Machine-learning estimates, not calculations

Co(100) (Fm-3m) grown on LaMg(100) (Pm-3m); ML-estimated r²SCAN+rVV10; W_sep: 3.08 J/m^2